Zr in Au at 650 K by ML-DFT (r2SCAN) → ΔG_seg at grain boundaries -0.19 eV
Te dissolved in Ta at 750 K by ML-DFT (r2SCAN) → ΔG_seg at grain boundaries -0.93 eV
C dissolved in Pt at 700 K by ML-DFT (r2SCAN) → ΔG_seg at grain boundaries -0.33 eV
Ge dissolved in Cu at 600 K by ML-DFT (r2SCAN) → ΔG_seg at grain boundaries -0.39 eV
Sr in Co at 450 K by ML-DFT (r2SCAN) → ΔG_seg at grain boundaries -2.00 eV
Zn dissolved in Ag at 750 K by ML-DFT (r2SCAN) → ΔG_seg at grain boundaries -0.14 eV
Br dissolved in Rh at 800 K by ML-DFT (r2SCAN) → ΔG_seg at grain boundaries -1.36 eV
Ru impurity in HCP Co at T = 600 K by ML-DFT (r2SCAN) → ΔG_seg at grain boundaries -0.20 eV
S in Pt at 600 K by ML-DFT (r2SCAN) → ΔG_seg at grain boundaries -1.21 eV
Ge dissolved in Cu at 800 K by ML-DFT (r2SCAN) → ΔG_seg at grain boundaries -0.38 eV
Ba in Ag at 650 K by ML-DFT (r2SCAN) → ΔG_seg at grain boundaries -1.34 eV
Sn dissolved in Al at 700 K by ML-DFT (r2SCAN) → ΔG_seg at grain boundaries -0.66 eV
V dissolved in Ni at 800 K by ML-DFT (r2SCAN) → ΔG_seg at grain boundaries -0.18 eV
Ge dissolved in Cu at 500 K by ML-DFT (r2SCAN) → ΔG_seg at grain boundaries -0.39 eV
Mo dissolved in Ni at 500 K by ML-DFT (r2SCAN) → ΔG_seg at grain boundaries -0.28 eV
Sn in Au at 400 K by ML-DFT (r2SCAN) → ΔG_seg at grain boundaries -0.36 eV
Ba dissolved in Al at 650 K by ML-DFT (r2SCAN) → ΔG_seg at grain boundaries -2.23 eV
Ba dissolved in Mo at 900 K by ML-DFT (r2SCAN) → ΔG_seg at grain boundaries -2.49 eV
C in Al at 450 K by ML-DFT (r2SCAN) → ΔG_seg at grain boundaries -0.51 eV
Re dissolved in W at 650 K by ML-DFT (r2SCAN) → ΔG_seg at grain boundaries -0.56 eV
Be dissolved in Pd at 900 K by ML-DFT (r2SCAN) → ΔG_seg at grain boundaries -0.51 eV
K dissolved in Au at 400 K by ML-DFT (r2SCAN) → ΔG_seg at grain boundaries -1.05 eV
Ga dissolved in Au at 700 K by ML-DFT (r2SCAN) → ΔG_seg at grain boundaries -0.29 eV